compound & space group & system & theory & surface energy [J/m²] \\
\hline
iridium platinum selenide (IrPtSe) & Pbcn, No. 60 & (1 0 0) slab & ML-r2SCAN+D4 & 0.49 \\